Learned estimates of DFT results for materials that may not exist

Pd6 S1 (space group No. 163), (10-12) surface plane | ML-r²SCAN | specific surface energy: 1.26 J/m^2
non-crystalline P0.63Nb0.24Sc0.11Zr0.02O2.38 | ML-r2SCAN+rVV10 (remark: a learned potential made the glass) | mass density: 3.20 g/cm³
O11 Sb4 Sr1 (space group No. 35), (311) surface plane | ML-r²SCAN | VBM depth below vacuum: 6.69 eV
Ba6 Pt1 Rh1 (space group No. 38) | ML-r2SCAN+rVV10 | K0: 13.8 GPa
Al2 Ni4 O29 Si2 Ti9 (space group No. 119) | ML-r²SCAN | K0: 203 GPa
amorphous Si47Ti35Y18 oxide | ML-r²SCAN (remark: a learned potential made the glass) | predicted band gap including tail states: 3.25 eV
N7 Ti3 V4 (space group No. 164), v_{N} migration, path: the easiest | ML-r2SCAN on a learned potential's paths | migration energy barrier: 2.78 eV
Ba2 Cu1 F2 S2 (space group No. 115) | ML-r2SCAN+rVV10 | K0: 59 GPa
non-crystalline Te0.48Mg0.3Sn0.22O1.7 | ML-r²SCAN (remark: a learned potential made the glass) | static relative permittivity: 14.7
La2 Mo1 O6 (space group No. 142) | ML-r²SCAN | κL (avg., isotopically pure, 300 K, r2SCAN-BTE): 2.99 W/(m·K)
cubic MgO (100) contacted by rhombohedral MoB2 (01-12) | ML-r2SCAN+rVV10 with HSE06 band edges (remark: this method failed a lab check) | electron Schottky barrier: 3.13 eV
Al1 Be1 H1 O3 (space group No. 160), (11-20) surface plane | ML-r2SCAN+rVV10 | specific surface energy: 1.78 J/m^2